Estimates, from a fitted model

# ML-estimated bulk modulus K [GPa]; ML-estimated formation enthalpy per atom [eV atom⁻¹]; ML-estimated shear modulus [gigapascals]
Gd2MnO4 | 138, -3.31, 57
I3NiRb | 15.7, -0.86, 7.0
SnS0.37Se0.63 | 35.3, -0.48, 20.7
GeB2Mo5 | 272, -0.36, 139
Mn3P7 | 140, -0.43, 130
Ba0.92Ni4Sb10.73Sn1.27 | 78, -0.30, 42.8
Ce3F12OTl2 | 84, -3.53, 29.4
Al0.97Pt0.03 | 85, -0.12, 37.7
Ca1.01Sn1.01Fe0.01Si0.686Ti0.294O5 | 127, -2.80, 51
Co2H2O9P2Zn | 86, -1.93, 42.3
SrV2HgO7 | 59, -2.31, 25.4
MnSc2 | 66, -0.15, 30.4
AlRu2 | 234, -0.31, 96
FePt6 | 265, -0.13, 83
MoN2 (molybdenum dinitride) | 333, -0.25, 186
Ru4Sb12Y | 100, -0.33, 52
Mg0.37Mn0.63Cr2O4 | 198, -2.45, 73
BeCO3 (beryllium carbonate) | 79, -2.16, 59
CoH (cobalt monohydride) | 196, 0.01, 97
La2O14SrTe5 | 49.5, -2.04, 26.2
Hf1.5Zr0.5SnC | 160, -0.86, 86
DyB2Pt2 | 190, -0.75, 49.1
NiO3Tb | 183, -2.52, 73
Rb3ScF6 (rubidium hexafluoroscandate) | 33.3, -3.55, 15.6
MnBi2Ga2O7 | 90, -1.79, 36.3
FeOReRu | 263, -0.56, 101
NiO2Pd | 179, -0.98, 61
PSc2Se4 | 43.9, -1.35, 25.1
GdB2N2 | 158, -1.29, 101
Fe2Co | 171, -0.08, 81
Y2Te3 (yttrium sesquitelluride) | 39.1, -1.61, 22.4
P4122 BaLa8O13 | 111, -3.69, 47.1